| compound | symmetry | case | method | remark | result |
|---|---|---|---|---|---|
| Ho2O3 | R32, rhombohedral | - | ML-r²SCAN+rVV10 | without LO-TO splitting | top zone-centre optical mode 598 cm^-1 |
| Lu4Mg2TiTeSe12 | Fd-3m, cubic | - | ML-r²SCAN+rVV10 | - | isotope-pure κph at T = 300 K, averaged over directions (BTE, r2SCAN) 1.7 W/(m·K) |
| LaSc0.75Ga0.25O3/CaSnO3 heterostructure, (001) orientation, at the in-plane lattice constant of BiScO3 | - | - | an ML model of a dielectric-dependent hybrid + SOC | this method failed a lab check | valence band offset Ev(LaGa0.25Sc0.75O3) − Ev(CaSnO3) 0.7 eV |
| Cd3Se2S | Cc | (110) surface | ML-r2SCAN | - | E_surf 0.4 J/m² |